Machine-learning estimates, not calculations

crystal  method  remark  W_sep [J/m²]
bct In(001) deposited on monoclinic Nb6C5(021)  ML-r²SCAN+rVV10  -  2
orthorhombic Ca2Ge(001) deposited on trigonal BeF2(10-10)  ML-r²SCAN+rVV10  -  1.2
cubic RhSi(100) deposited on hexagonal NbAu2(10-10)  ML-r²SCAN+rVV10  -  4
orthorhombic ScGe(001) deposited on tetragonal Sr2TiO4(110)  ML-r²SCAN+rVV10  this method failed a lab check: work of separation  1.5
cubic LaNi2(110) deposited on cubic CsBr(110)  ML-r²SCAN+rVV10  this method failed a lab check: work of separation  0.5
Fd-3m C(110) on Pm-3m BaSnO3(100)  ML-r²SCAN+rVV10  -  1.6
cubic BaNbO3(100) deposited on rhombohedral HgIn(10-14)  ML-r²SCAN+rVV10  -  1.1
3R-CuCrO2(01-12) deposited on orthorhombic Ba2In2O5(100)  ML-r²SCAN+rVV10  -  1.8
face-centered cubic Rh(111) deposited on cubic ScB12(111)  ML-r²SCAN+rVV10  -  5.7
hexagonal La10Si8O3(10-10) deposited on hexagonal Mg(0001)  ML-r²SCAN+rVV10  -  1.3
cubic Ge(110) deposited on orthorhombic InS(100)  ML-r²SCAN+rVV10  -  1
Pnma NiSi(001) on Pnma Fe3C(010)  ML-r²SCAN+rVV10  -  3.9